{"compound": "ZrZn2/AlGaN2(000-1) metal-semiconductor junction", "method": "ML-DFT-r2SCAN", "interface energy [J/m²]": -0.40}
{"compound": "LaRh3/CdSe(10-10) metal-semiconductor junction", "method": "ML-DFT-r2SCAN", "interface energy [J/m²]": -0.55}
{"compound": "ErSi/ZnSe(110) metal-semiconductor junction", "method": "ML-DFT-r2SCAN", "interface energy [J/m²]": -1.13}
{"compound": "VB on AlGaAs2(110)", "method": "ML-DFT-r2SCAN", "interface energy [J/m²]": 2.14}
{"compound": "Rh2Sb/Ga2AsSb(110) metal-semiconductor junction", "method": "ML-DFT-r2SCAN", "interface energy [J/m²]": 0.19}
{"compound": "TiN/CdSe(10-10) metal-semiconductor junction", "method": "ML-DFT-r2SCAN", "interface energy [J/m²]": 1.30}
{"compound": "ScNi/Si(100) metal-semiconductor junction", "method": "ML-DFT-r2SCAN", "interface energy [J/m²]": -0.58}
{"compound": "CuS2/Si(100) metal-semiconductor junction", "method": "ML-DFT-r2SCAN", "interface energy [J/m²]": -0.28}
{"compound": "Ti5Si3/Ga2AsSb(110) metal-semiconductor junction", "method": "ML-DFT-r2SCAN", "interface energy [J/m²]": 0.82}
{"compound": "Sc3RuC4 on AlGaSb2(110)", "method": "ML-DFT-r2SCAN", "interface energy [J/m²]": 0.18}
{"compound": "Pd2As on ZnO(0001)", "method": "ML-DFT-r2SCAN", "interface energy [J/m²]": 1.18}
{"compound": "Zr/CdTe(001) metal-semiconductor junction", "method": "ML-DFT-r2SCAN", "interface energy [J/m²]": -0.31}
{"compound": "NiSi/AlGaSb2(110) metal-semiconductor junction", "method": "ML-DFT-r2SCAN", "interface energy [J/m²]": 1.00}
{"compound": "LaZn/Si(111) metal-semiconductor junction, with Sn segregated at the interface", "method": "ML-DFT-r2SCAN", "interface energy [J/m²]": -0.55}
{"compound": "Pb on In2AsP(001)", "method": "ML-DFT-r2SCAN", "interface energy [J/m²]": 0.51}
{"compound": "VPd2/β-Ga2O3(100) metal-semiconductor junction", "method": "ML-DFT-r2SCAN", "interface energy [J/m²]": 1.16}